Task: estimate the ML-DFT-r2SCAN result for the Sn₄Pd₂O (111) surface (Fd3̄m).
Answer: surface energy 0.5 J/m2

Task: estimate the ML-DFT-r2SCAN result for the Ba₂InC (101̄1) surface (P6₃/mmc).
Answer: surface energy 0.4 J/m2

Task: estimate the ML-DFT-PBEsol result for the ordered NiGe₀.₇₅Si₀.₂₅ (101) surface (Pm).
Answer: surface energy 1.7 J/m2

Q: What does ML-DFT-r2SCAN give for the Ga₂SbS₄ (112) surface (P4/nnc)?
A: The surface energy is 0.3 J/m2.